# Output of a DFT surrogate for real and hypothetical materials (not simulated directly)

* Mg2SnSiP4 (space group I-4), Pr on Mg's site: ML-HSE06 (remark: further charges may be stable; 4f levels left out) (0/-) CTL above the VBM 2.2 eV
* SiC (space group P6_3mc), Al_Si defect: ML-DD-RSH-CAM (remark: further charges may be stable) (0/-) CTL above the VBM 0.5 eV
* InAlN2 (space group P-4m2), N on In's site: ML-r2SCAN with HSE06 band edges (remark: further charges may be stable) (0/-) CTL above the VBM 2.1 eV
* MoSeS (space group P-6m2), Mo vacancy: ML-r2SCAN+rVV10 with HSE06 band edges (remark: further charges may be stable) (0/-) CTL above the VBM 0.7 eV
* CaCu3Hf4O12 (space group R32), Cl_O defect: ML-HSE06 (remark: further charges may be stable) (0/-) CTL above the VBM 3.3 eV
* PdS (space group P42/m), N on S's site: ML-r2SCAN with HSE06 band edges (remark: further charges may be stable) (0/-) CTL above the VBM 0.7 eV
* C (space group Pnnm), H_i defect: ML-r2SCAN with HSE06 band edges (remark: further charges may be stable) (0/-) CTL above the VBM 3.4 eV
* Zn2Hg3Se5 (space group P42/nmc), Li on Hg's site: ML-HSE06 (remark: further charges may be stable) (0/-) CTL above the VBM 0.0 eV
* Y(NO3)3 (space group P21/c), interstitial O: ML-r2SCAN with HSE06 band edges (remark: further charges may be stable) (0/-) CTL above the VBM 3.3 eV
* KNaZn2P2 (space group P-3m1), P on Na's site: ML-DD-RSH-CAM (remark: further charges may be stable) (0/-) CTL above the VBM 1.5 eV
* AlGaSr2Se5 (space group Cmc2_1), Ni_Al defect: ML-r2SCAN+rVV10 with HSE06 band edges (remark: further charges may be stable) (0/-) CTL above the VBM 0.7 eV
* Ba4RhTaO8 (space group Cmmm), N on O's site: ML-r2SCAN with HSE06 band edges (remark: further charges may be stable) (0/-) CTL above the VBM 1.2 eV
* BaSiP2O8 (space group C2/m), F_O defect: ML-r2SCAN with HSE06 band edges (remark: further charges may be stable) (0/-) CTL above the VBM 4.6 eV
* HgAcCsSe3 (space group Cmcm), Zn_Hg defect: ML-r2SCAN with HSE06 band edges (remark: further charges may be stable) (0/-) CTL above the VBM 2.2 eV
* In2P3N7 (space group Cmc2_1), N_P defect: ML-HSE06 (remark: further charges may be stable) (0/-) CTL above the VBM 2.1 eV
* normal spinel In2MgS4, Sn_In defect: ML-DD-RSH-CAM (remark: further charges may be stable) (0/-) CTL above the VBM 2.6 eV
* Bi4Ba4I3ClO24 (space group P-1), O_i defect: ML-r2SCAN with HSE06 band edges (remark: further charges may be stable) (0/-) CTL above the VBM 1.6 eV
* CdHoCsTe3 (space group Cmcm), Zr_Ho defect: ML-HSE06 (remark: further charges may be stable; 4f levels left out) (0/-) CTL above the VBM 2.0 eV
* FeS2 (space group Pnnm), N_S defect: ML-r2SCAN with HSE06 band edges (remark: further charges may be stable) (0/-) CTL above the VBM 1.1 eV
* SnMgAsP (space group I2_12_12_1), P_i defect: ML-HSE06 (remark: further charges may be stable) (0/-) CTL above the VBM 1.1 eV
* Cu2Al2TeS3 (space group C2), S vacancy: ML-HSE06 (remark: further charges may be stable) (0/-) CTL above the VBM 1.8 eV
* SrBaSb2O7 (space group P1), Sr_Sb defect: ML-HSE06 (remark: further charges may be stable) (0/-) CTL above the VBM 1.2 eV
* V2Mg3O8 (space group R-3m), Si_V defect: ML-r2SCAN with HSE06 band edges (remark: further charges may be stable) (0/-) CTL above the VBM 1.5 eV
* Sr3CaO4 (space group Cmmm), S on O's site: ML-r2SCAN with HSE06 band edges (remark: further charges may be stable) (0/-) CTL above the VBM 5.2 eV